Machine-learning estimates, not calculations

Q: What does surrogate r2SCAN+rVV10 give for wurtz-stannite Cu₂CdSiSe₄ (010) on wurtz-stannite AgCd₂GaS₄ (010)?
A: The work of separation W_sep is 0.81 J/m².

Q: What does surrogate r2SCAN+rVV10 give for cubic Co₂MnGa (100) on cubic SrTiO₃ (110) (remark: this method failed a lab check: work of separation)?
A: The work of separation W_sep is 1.79 J/m².

Task: estimate the surrogate r2SCAN+rVV10 result for I4/mmm ZrH2(101) on R3m NiS(11-20).
Answer: work of separation W_sep 2.11 J/m²

Task: estimate the surrogate r2SCAN+rVV10 result for Fm-3m ZrN(100) on Pm-3m YAg(100).
Answer: work of separation W_sep 2.21 J/m²

Q: What does surrogate r2SCAN+rVV10 give for the In (101)/ScN (001) interface (remark: this method failed its lab check)?
A: The work of separation W_sep is 0.86 J/m².

Task: estimate the surrogate r2SCAN+rVV10 result for monoclinic Pt₃Si (10-1) on hexagonal MoN (10-11).
Answer: work of separation W_sep 3.37 J/m²

Q: What does surrogate r2SCAN+rVV10 give for orthorhombic Ru₂Si (100) on fcc Pb (110)?
A: The work of separation W_sep is 2.67 J/m².

Q: What does surrogate r2SCAN+rVV10 give for tetragonal Hf₃Te₂ (001) on cubic BaSe (100) (remark: this method failed a lab check: work of separation)?
A: The work of separation W_sep is 0.33 J/m².

Q: What does surrogate r2SCAN+rVV10 give for perovskite NdRhO₃ (001) on orthorhombic Sb₂Se₃ (100)?
A: The work of separation W_sep is 0.87 J/m².

Task: estimate the surrogate r2SCAN+rVV10 result for Pm-3m VRh3(110) on Fd-3m Si(110) (remark: this method failed a lab check: work of separation).
Answer: work of separation W_sep 5.23 J/m²

Q: What does surrogate r2SCAN+rVV10 give for tetragonal CoPt (101) on cubic TiN (100)?
A: The work of separation W_sep is 2.28 J/m².

Task: estimate the surrogate r2SCAN+rVV10 result for P42/mnm SnO2(100) on Fm-3m Ar(111).
Answer: work of separation W_sep 0.16 J/m²

Q: What does surrogate r2SCAN+rVV10 give for hexagonal Zr (10-10) on cubic RuAl (100)?
A: The work of separation W_sep is 5.82 J/m².

Task: estimate the surrogate r2SCAN+rVV10 result for the Be (0001)/Hf-terminated HfB₂ (0001) interface (remark: this method has passed no lab check, and failed one on pairs that react).
Answer: work of separation W_sep 4.16 J/m²

Task: estimate the surrogate r2SCAN+rVV10 result for orthorhombic Ir₂Si (010) on bcc Li (100).
Answer: work of separation W_sep 2.96 J/m²

Q: What does surrogate r2SCAN+rVV10 give for Fm-3m TiN(100) on P-43n Ag3PO4(100) (remark: this method failed a lab check: work of separation)?
A: The work of separation W_sep is 1.78 J/m².